Estimated by a model fitted to DFT

| crystal | space group | system | theory | result |
|---|---|---|---|---|
| monoclinic HfO2 | - | Y on Hf's site next to interstitial O | ML-predicted HSE06 | binding energy when E_F lies at the host's own trapped hole's level 0.57 eV |
| MgO | Fm-3m | Mn in interstitial configuration, q = +1, rock-salt | ML-estimated r2SCAN | activation energy for migration 0.39 eV |